Provenance: each value below was estimated by a machine-learned model emulating the named method, and none was calculated or measured. Some random noise has been added.

The estimated r2SCAN number for the bulk-to-interface segregation energy of the Mg (hcp)/Ge(001) interface with interstitial Ta (remark: an idealized interface) is -2.0 eV.
Estimated segregation energy (energy change on moving the dopant from inside the semiconductor to its most stable interface site) for interstitial S at the VIr3 (relaxed from COD 1538096)/Si(111) interface (remark: an idealized interface) (estimated r2SCAN): -1.9 eV.
If you need the interface segregation energy (lowest-energy interface site minus semiconductor bulk site) for an extra Li atom between lattice sites in the interfacial region of YNi/Si(001) (remark: an idealized interface), estimated r2SCAN gives -0.7 eV.
The predicted interfacial segregation energy for Sc at an interstitial site at the Si(110) face beneath a layer of PtSn4 (remark: an idealized interface), using estimated r2SCAN, is -2.1 eV.
Estimated r2SCAN puts the best-site segregation energy (interface minus semiconductor interior) for the Se-on-Ge substitution sitting between the amorphous Ho0.7Si0.3O1.41N0.16 film and the Ge(001) surface (remark: an idealized interface; a learned potential made the glass) at -1.39 eV.
Here the energy of segregation (dopant at the optimal interface site minus dopant in the semiconductor) for the Nb interstitial at the junction of C49-TiSi2 and SiGe(110) (remark: an idealized interface) is given by estimated r2SCAN as -2.7 eV.
The short answer is that the estimated r2SCAN segregation energy per dopant atom for As at a site normally held by Si at the boundary between Si(111) and a film of PtSn (relaxed from COD 1539840) (remark: an idealized interface) is about -0.7 eV.
With exchange and correlation described by estimated r2SCAN, the segregation energy (dopant energy at the best interface site minus that inside the semiconductor) for the Pd interstitial at the interface of Ir on SiGe(110) (remark: an idealized interface) is about -1.9 eV.
With the estimated r2SCAN functional, the best-site segregation energy (interface minus semiconductor interior) for substitutional Te on the Si site located at the SiGe(001)/Os (hcp) boundary (remark: an idealized interface) works out to about -1.6 eV.
The estimated r2SCAN value of the minimum segregation energy (interface minus semiconductor interior, at the most favourable site) for a single Fe interstitial at the Ti5Ge3/SiGe(110) interface (remark: an idealized interface) is -2.21 eV.
As for an interface between Lu and Si(110) containing one Al atom in an interstitial position (remark: an idealized interface), the interface segregation energy (referenced to the dopant inside the semiconductor, negative if the best interface site attracts it) with estimated r2SCAN comes out at -2.6 eV.
